Approximate values from a learned model for known or invented materials

With ML-r2SCAN+U, we obtain for Li2MnSnO4 (space group P41) a hole effective mass of 11.3 m0.
With ML-r2SCAN+rVV10, we obtain for C₆H₂IF₃ (space group #7) a hole effective mass of 4.5 m0.
Calculations on AlCa₂O₃F (space group #129) with ML-r²SCAN yield a hole effective mass of 1.21 m0.
With ML-r²SCAN, we obtain for YOSe (space group #64) a hole effective mass of 0.44 m0.
With ML-r²SCAN, we obtain for Ni₂MgSrSe₄ (space group #121) a hole effective mass of 1.26 m0.
With ML-r²SCAN, we obtain for SnAg₂CaF₈ (space group #10) a hole effective mass of 9.4 m0.
With ML-r2SCAN+U, we obtain for Ba₃Cr₂O₈ (barium chromate(V)) (space group #15) a hole effective mass of 10.0 m0.
With an ML model of a calculation of effective masses (r2SCAN on HSE06's structure, without spin-orbit coupling), we obtain for Cd₂Bi₄NaO₄F₉ (space group #9) a ⟨mh*⟩ of 8.5 m0.
With ML-r²SCAN, we obtain for Pa₂CaN₄ (space group #63) a hole effective mass of 1.31 m0.
Calculations on GaBe₄Sb₅SI₈ (space group #13) with ML-r2SCAN+rVV10 yield a hole effective mass of 0.51 m0.
Calculations on MoLiAsO₅ (space group #14) with ML-r²SCAN yield a hole effective mass of 5.6 m0.
With ML-r²SCAN, we obtain for Re₂Li₄Na₄KCsO₁₂ (space group #5) a hole effective mass of 10.5 m0.
With ML-r2SCAN+rVV10, we obtain for Gd2Mo2Au2S11 (space group R-3m) a hole effective mass of 1.60 m0.
With ML-r²SCAN, we obtain for HgSr₇O₈ (space group #225) a hole effective mass of 1.68 m0.
Calculations on Si4H10N12O2 (space group Cc) with ML-r2SCAN+rVV10 yield a hole effective mass of 7.9 m0.
With ML-r2SCAN+rVV10, we obtain for Li₃BiO(OH)₄·2H₂O (space group #2) a hole effective mass of 7.1 m0.
Calculations on AgNaF₆ (space group #148) with ML-r²SCAN yield a hole effective mass of 8.4 m0.
With ML-r2SCAN+rVV10, we obtain for CoBe₂Te₃ (space group #44) a hole effective mass of 0.60 m0.
With ML-r2SCAN+rVV10, we obtain for Be₂SeS (space group #31) a hole effective mass of 0.62 m0.
With ML-r2SCAN+U, we obtain for WTiNaO₄ (space group #2) a hole effective mass of 4.3 m0.
With ML-r2SCAN+rVV10, we obtain for Sn₄GeTe₅ (space group #79) a hole effective mass of 0.120 m0.
With ML-r2SCAN+rVV10, we obtain for NpCaCsCl₆ (space group #163) a hole effective mass of 48 m0.
With ML-r²SCAN, we obtain for Na₂CrHF₆ (space group #12) a hole effective mass of 25.4 m0.
Calculations on Bi₂Sr₃S₆ (space group #15) with ML-r²SCAN yield a hole effective mass of 0.89 m0.
Calculations on SrCs₂I₂Cl₂ (space group #139) with ML-r2SCAN+rVV10 yield a hole effective mass of 3.11 m0.
Calculations on TlAl(ScO3)2 (space group R-3) with ML-r²SCAN yield a hole effective mass of 1.88 m0.
Calculations on MnLi₂Cs₃Cl₉ (space group #164) with ML-r2SCAN+U yield a hole effective mass of 2.48 m0.
Calculations on VSrF₆ (space group #2) with ML-r2SCAN+U yield a hole effective mass of 18.1 m0.
Calculations on Sn₄CoVCs₂F₁₆ (space group #4) with ML-r2SCAN+U yield a hole effective mass of 15.0 m0.
Calculations on In2SnS4 (space group Pnma) (carriers: holes) with ML-HSE06 with spin-orbit coupling where it matters, averaged at 300 K, over all directions yield a ⟨mh*⟩ (HSE06) of 0.85 m0.
Calculations on Mg₃S₄ (space group #164) with ML-r²SCAN yield a hole effective mass of 1.39 m0.
Calculations on Ba₆SbAs₂P (space group #14) with ML-r2SCAN+rVV10 yield a hole effective mass of 2.96 m0.